ML estimates (not calculations)

ML-r2SCAN with HSE06 band edges run on ZrSr6O8 in Fm-3m, substitutional Cu impurity at the Sr site (Cu_Sr) (remark: further charges may be stable) finished: acceptor level (-/0) above E_v = 2.82 eV
ML-r2SCAN run on NiSc4S3 in I4/mmm finished: ρ(300 K) = 43.7 μΩ cm
ML-r2SCAN+rVV10 run on hexagonal BaAg5 (11-21)/tetragonal AcOBr (001) stack (remark: this method failed a lab check) finished: work of separation = 0.40 J/m2
ML-r2SCAN run on VNb gate on a-SiO2 (remark: a learned potential made the glass) finished: ideal work of separation with unrelaxed surfaces = 2.43 J/m2
ML-HSE06 run on ZnLi2GeS4 (101) in I-4, from the bulk band edges finished: IP = 6.74 eV
ML-r2SCAN with HSE06 band edges run on Rb2Si4O9 in P63/m, interstitial Si, in the growth that favours it most (remark: further charges may be stable) finished: midgap formation energy = 4.92 eV
ML-r2SCAN+U run on MoLuCa2O6 in C2/m (remark: without LO-TO splitting) finished: maximum zone-center phonon frequency (no LO-TO splitting) = 793 cm^-1
ML-r2SCAN run on IrNiHfSc in F-43m finished: plasma energy = 4.47 eV
ML-r2SCAN run on Zn2IrTi in Pmmn, neutral Ti vacancy (V_Ti), Ti-rich finished: defect formation energy = 2.33 eV
an ML model of a learned potential run on non-crystalline Ga49S35Si16 finished: dens. = 3.69 g/cm^3
ML-r2SCAN run on Au6Ag2Pt in C2/m finished: plasma energy = 6.82 eV
an ML model of a dielectric-dependent hybrid with spin–orbit coupling run on β-In0.5Ga1.5O3/β-Al1.25Ga0.75O3 on β-Al0.5Ga1.5O3(001) (remark: this method failed a lab check) finished: valence band step from β-Al1.25Ga0.75O3 to β-In0.5Ga1.5O3 = 0.40 eV
ML-r2SCAN run on In2MgSrO5 in Cmcm (remark: without LO-TO splitting) finished: maximum zone-center phonon frequency (no LO-TO splitting) = 662 cm^-1
ML-r2SCAN+U run on WHfO4 in Pm finished: predicted energy gap = 1.41 eV
ML-r2SCAN run on non-crystalline Te33Sb32Ge21Se14 (remark: a learned potential made the glass) finished: static relative permittivity ε_r = 36.2
ML-r2SCAN run on Se-doped Ni at 550 K finished: free energy of solute segregation to grain boundaries = -0.92 eV